Estimated by a model fitted to DFT

With ML-r2SCAN+rVV10, we obtain for Fe2P-type Pd2Si(0001) on a face-centered cubic Pt(111) substrate a work of separation of 3.69 J/m². Calculations on Al(111) on Ti-ended PbTiO3(100) (tetragonal perovskite structure) with ML-r2SCAN+rVV10 (remark: this method failed a lab check: a work of adhesion's change between two substrates) yield a work of separation of 1.27 J/m². With ML-r2SCAN+rVV10, we obtain for orthorhombic RbO(011) on a trigonal Te(10-10) substrate a work of separation of 0.39 J/m². Calculations on tetragonal SnO2(101) on a TiO2(101) (P42/mnm) substrate with ML-r2SCAN+rVV10 yield a work of separation of 3.22 J/m². Calculations on cubic ZrMo2(111) on a cubic ZrIr3(111) substrate with ML-r2SCAN+rVV10 yield a work of separation of 5.67 J/m². Calculations on C2/m Sr2Ru3O10(100) on P21212 Pd7Se4(110) with ML-r2SCAN+rVV10 yield a work of separation of 1.37 J/m². With ML-r2SCAN+rVV10, we obtain for cubic MgPd(100) on a cubic HoTe(100) substrate a work of separation of 2.14 J/m². With ML-r2SCAN+rVV10, we obtain for Pm-3m SrTiO3(110) on Fm-3m LaN(100) a work of separation of 0.9 J/m². Calculations on hexagonal MgB2(10-11) on an orthorhombic Hf3AlN(021) substrate with ML-r2SCAN+rVV10 yield a work of separation of 3.66 J/m². With ML-r2SCAN+rVV10, we obtain for tetragonal CoPt(100) on a hexagonal LaGa2(10-11) substrate a work of separation of 3.42 J/m². Calculations on orthorhombic perovskite SrNbO3(010) on a Cu3Au-type NbIr3(100) substrate with ML-r2SCAN+rVV10 yield a work of separation of 4.14 J/m². With ML-r2SCAN+rVV10, we obtain for orthorhombic SrSn(010) on a trigonal ZrSe2(0001) substrate (remark: this method failed a lab check: work of separation) a work of separation of 1.07 J/m². With ML-r2SCAN+rVV10, we obtain for body-centered cubic Li(100) on a zircon TbVO4(110) substrate (remark: this method failed a lab check: work of separation) a work of separation of 1.75 J/m². Calculations on P6222 TaGe2(10-10) on Cmcm DyCl3(001) with ML-r2SCAN+rVV10 (remark: this method failed a lab check: work of separation) yield a work of separation of 0.82 J/m². With ML-r2SCAN+rVV10, we obtain for tetragonal Mn2Au(110) on a face-centered cubic Pb(100) substrate a work of separation of 1.46 J/m². With ML-r2SCAN+rVV10, we obtain for cubic LaPd3(111) on a cubic CoSi2(111) substrate a work of separation of 2.65 J/m². Calculations on fcc Cu(111) on a rhombohedral NaNO3(0001) substrate with ML-r2SCAN+rVV10 (remark: this method failed a lab check: work of separation) yield a work of separation of 0.37 J/m². With ML-r2SCAN+rVV10, we obtain for hexagonal Mo2GaC(10-12) on a cubic Mg2Ge(110) substrate (remark: this method failed a lab check: work of separation) a work of separation of 1.95 J/m². With ML-r2SCAN+rVV10, we obtain for I4mm BaSrTi2O6(100) [perovskite (110)] on F-43m ZnSe(110) a work of separation of 0.7 J/m². Calculations on rhombohedral NaHoS2(10-11) on a rhombohedral RbLuS2(0001) substrate with ML-r2SCAN+rVV10 yield a work of separation of 0.5 J/m². With ML-r2SCAN+rVV10, we obtain for MAX-phase Ti2GaN(0001) on an orthorhombic Zr3AlN(001) substrate a work of separation of 3.74 J/m². Calculations on C2/m CoGe(001) on Fm-3m Ca(111) with ML-r2SCAN+rVV10 yield a work of separation of 2.68 J/m². With ML-r2SCAN+rVV10, we obtain for tetragonal Sn(110) on a cubic HfW2(111) substrate a work of separation of 3.51 J/m². Calculations on tetragonal Sr2TiO4(001) on a cubic YN(100) substrate with ML-r2SCAN+rVV10 yield a work of separation of 0.64 J/m². Calculations on tetragonal Hf2Ge(112) on a tetragonal Pt2Si(101) substrate with ML-r2SCAN+rVV10 yield a work of separation of 3.8 J/m². Calculations on Pm-3m Ti3AlN(100) on Fm-3m Au(100) with ML-r2SCAN+rVV10 yield a work of separation of 3.81 J/m². Calculations on orthorhombic CuSe2(010) on a rhombohedral Bi(01-12) substrate with ML-r2SCAN+rVV10 yield a work of separation of 0.42 J/m². Calculations on cubic perovskite KMgH3(100) on a PbFCl-type LaSF(001) substrate with ML-r2SCAN+rVV10 yield a work of separation of 0.24 J/m². With ML-r2SCAN+rVV10, we obtain for α-Co2Si(001) on an orthorhombic ZrPtGe(101) substrate a work of separation of 3.55 J/m². Calculations on P21 HfZrO4(001) [ferroelectric hafnia (100)] on Pbca HfO2(001) with ML-r2SCAN+rVV10 yield a work of separation of 3.92 J/m². With ML-r2SCAN+rVV10, we obtain for tetragonal Ca2ZnN2(001) on a rhombohedral KLaTe2(0001) substrate a work of separation of 0.29 J/m². Calculations on a film of Fe(110) on HfC(110) with ML-r2SCAN+rVV10 (remark: this method has passed no lab check, and failed one on pairs that react) yield a work of separation of 4.75 J/m².